| Formula | Symmetry | Case | Theory | Remark | Result |
|---|---|---|---|---|---|
| Ra3In2O6 | P-1, no. 2 | Mg replacing In | ML-DFT (r2SCAN) | further charges may be stable | (0/-) CTL above the VBM 0.87 eV |
| Hf (0001)–1L ZrS2 interface | - | - | ML-r2SCAN+rVV10 | - | unrelaxed W_sep 3.24 J m⁻² |
| S84Se16 glass | - | - | an ML model of a learned potential | - | volumetric mass density 2.33 g/cm^3 |
| TlAlP2 | Pmc21 | (010) surface | ML-r2SCAN+rVV10 | - | ionization potential (IP) 5.03 eV |
| SrIr3Sn2 | P6/mmm | - | ML-DFT (r2SCAN) | - | E_f -0.37 eV atom⁻¹ |
| Sr4CoTiO8 | P4_2/m, no. 84 | Sr diffusion via vacancies, ion charge: 2, path: the easiest | ML-HSE06 on a learned potential's paths | - | diffusion energy barrier 1.60 eV |
| La2Co6Ni2Ge3O16 | Imma, no. 74 | - | ML-hybrid DFT (HSE06) | - | estimated bandgap 3.05 eV |
| V8C3O2 | R-3m, no. 166 | (10-17)-oriented surface | ML-DFT (r2SCAN) | - | E_surf 2.32 J m⁻² |
| PdBi2–1L SnO interface | - | - | ML-r2SCAN+rVV10 | - | unrelaxed W_sep 0.25 J m⁻² |
| MgCd4Se5 | I-4, no. 82 | (301)-oriented surface | ML-RPBE | - | RPBE ΔE_ads(*H) 1.45 eV |
| V3Fe on amorphous ZrO2 | - | - | ML-DFT (r2SCAN) | a learned potential made the glass | rigid work of separation 3.60 J m⁻² |
| CoPt (101) contact on Li2CN2 (101) | - | - | ML-r2SCAN+rVV10 with HSE06 band edges | this method failed a lab check | Schottky barrier height for electrons 2.70 eV |
| Ti4Cu2Bi8Pd25 | P4/mmm, no. 123 | - | ML-DFT (r2SCAN) | - | plasma frequency ωp 2.94 eV |
| Zr4Nb2Ge3C3 | C2/c | - | ML-DFT (r2SCAN) | - | shear modulus G 97 GPa |
| Be2SnGeSb4 | I-4, no. 82 | - | ML-DFT (r2SCAN) | - | ε_elec from r2SCAN 14.5 |
| K2O-doped B2O3 glass (11 mol% K2O) | - | - | ML-r2SCAN+rVV10 | a learned potential made the glass | volumetric mass density 2.05 g/cm^3 |